- (Ta2O5)0.613(HfO2)0.29(TiO2)0.097 glass: ML-r²SCAN (remark: a learned potential made the glass) εs 18.8
- (Bi2O3)0.562(MgO)0.328(SrO)0.109 glass: ML-r²SCAN (remark: a learned potential made the glass) εs 20.7
- (Al2O3)0.53(Ta2O5)0.47 glass: ML-r²SCAN (remark: a learned potential made the glass) εs 12.3
- ZnO–SnO2–In2O3 glass (46.2 mol% ZnO, 44 mol% SnO2, 9.9 mol% In2O3): ML-r²SCAN (remark: a learned potential made the glass) εs 15.0
- (HfO2)0.969(La2O3)0.031 glass: ML-r²SCAN (remark: a learned potential made the glass) εs 19.6
- (ZnO)0.59(WO3)0.21(GeO2)0.2 glass: ML-r²SCAN (remark: a learned potential made the glass) εs 11.6
- amorphous Zr71Pb20Zn9 oxide: ML-r²SCAN (remark: a learned potential made the glass) εs 23.4
- (SiO2)0.72(TeO2)0.28 glass: ML-r²SCAN (remark: a learned potential made the glass) εs 6.55
- amorphous Ni73P14Ba13 oxide: ML-r²SCAN (remark: a learned potential made the glass) εs 11.0
- (P2O5)0.265(PbO)0.485(Nb2O5)0.152(Bi2O3)0.098 glass: ML-r²SCAN (remark: a learned potential made the glass) εs 17.4
- amorphous Hf76Sc16Si8 oxide: ML-r²SCAN (remark: a learned potential made the glass) εs 17.8
- Ge41Te13Se46 glass (at.%): ML-r²SCAN (remark: a learned potential made the glass) εs 15.7